formula & space group & system & method & ionization energy [eV] \\
\hline
(101) Fe2 Ge2 Li1 Mn5 Se10 surface & I-42m & from the bulk band edges & ML-HSE06 & 5.72 \\